Compound  Space group  Theory  Remark  Result
Cu2MgIn2S5  Cm  ML-r²SCAN  -  shear elastic modulus 25.2 GPa
TaTiO4  P-1  ML-GW (G0W0@r2SCAN)  -  estimated band gap E_g 1.20 eV
Be2SiS2Cl4(310) surface  Ibam  ML-r²SCAN  -  surface formation energy 0.05 J/m²
hexagonal Sr3GaN3(0001)/tetragonal TlInSe2(211) interface  -  ML-r2SCAN+rVV10  this method failed a lab check  work of interfacial separation 0.82 J/m²